Output of a DFT surrogate for possibly hypothetical materials (not calculations).

| Crystal | Symmetry | System | Theory | Remark | Result |
|---|---|---|---|---|---|
| GdAcO2S | P4mm, #99 | - | ML-r2SCAN | - | estimated band gap 3.52 eV |
| Ba8Hf2Ga3Ge3O21(01-12) slab | R3, #146 | from the bulk band edges | ML-r2SCAN+U | - | ionization energy 3.48 eV |
| Ba8Mn4Ni4O23 | P3m1, #156 | - | ML-r2SCAN and HSE06 | - | static permittivity 18.8 |
| Nb(110) on C(001) (diamond structure) | - | - | ML-r2SCAN+rVV10 with HSE06 band edges | - | electron barrier 4.18 eV |
| HfAu2Zn | P63/mmc | (10-11) surface | ML-r2SCAN | - | work function 4.22 eV |
| cubic K2SiF6 (110) grown on t-ZrO2 (001) | - | - | ML-r2SCAN+rVV10 with HSE06 band edges | - | valence offset (film less substrate) -2.60 eV |
| tetragonal TaTe4 (100)/rhombohedral MoS2 (0001) interface | - | - | ML-r2SCAN+rVV10 | this method failed a lab check | work of separation 0.24 J/m² |
| Mn4SiSb2O11(100) slab | Cmcm, #63 | from the bulk band edges | ML-HSE06 | - | ionization energy 6.22 eV |
| Sc3PtSn2 | Pnma | neutral Pt vacancy, Pt-rich | ML-r2SCAN | - | defect formation energy 2.97 eV |
| Co3BeSi4 | P4/mmm, #123 | - | ML-r2SCAN | - | plasma frequency 4.82 eV |
| Si | P63/mmc, #194 | substitutional P impurity | ML-r2SCAN with HSE06 band edges | further charges may be stable | transition level above valence band (+1/0) 0.90 eV |
| thortveitite-type In2Si2O7 (110) with a ζ-Fe2N-type W2C (101) overlayer | - | - | ML-r2SCAN+rVV10 with HSE06 band edges | this method failed a lab check | electron barrier 0.63 eV |
| double-layer FeTe | - | - | ML-r2SCAN+rVV10 | this method failed a lab check | work of separation 0.324 J/m² |
| C9H9ClAuN5 | P-1, #2 | - | ML-r2SCAN+rVV10 | - | shear modulus 5.3 GPa |
| crystalline Mo3WN4/amorphous HfSiO4, with 2 O/nm² at the interface | - | - | ML-r2SCAN | a learned potential made the glass; this method failed a lab check | effective work function 4.71 eV |
| Bi2CuSbO6 | P21/c, #14 | substitutional Pd on the O site | ML-DD-RSH-CAM | further charges may be stable | transition level above valence band (0/-1) 2.06 eV |
| non-crystalline Se-Ge-In (30 at.% Ge and 21 at.% In, balance Se) | - | - | ML-r2SCAN+rVV10 | a learned potential made the glass | formation energy -0.28 eV/atom |
| amorphous As71Mg21Al8 oxide | - | - | an ML model of a learned potential | - | density 3.46 g/cm³ |
| amorphous Ge12As8Se42Te38 | - | - | ML-r2SCAN+D3 | a learned potential made the glass | formation energy 0.00 eV/atom |
| orthorhombic SrSnO3 (101)/tetragonal Sr2TiO4 (001) interface | - | - | ML-r2SCAN+rVV10 | this method failed a lab check | work of separation 2.75 J/m² |
| LiRuF4 | P21/c, #14 | native F interstitial | ML-r2SCAN+rVV10 with HSE06 band edges | further charges may be stable | transition level above valence band (0/-1) 1.59 eV |
| Ba3Sn2O2F8 | P1 | (110) surface, from the bulk band edges | ML-r2SCAN+rVV10 | - | ionization energy 4.92 eV |
| Mg6GaSi2 | P-62m, #189 | - | ML-r2SCAN+rVV10 | - | bulk modulus 58 GPa |
| Ca2LaGa3ZrTi2O14 | C2, #5 | - | ML-HSE06 | without LO-TO splitting | top optical phonon 819 cm-1 |